Properties predicted by machine learning (not first-principles results)

formula; space group; method; predicted minimum direct band gap [eV]
BaSn5Te6; No. 12; ML-r2SCAN+rVV10; 0.71
ClH2O6RbSe2Zn; No. 13; ML-HSE06; 5.89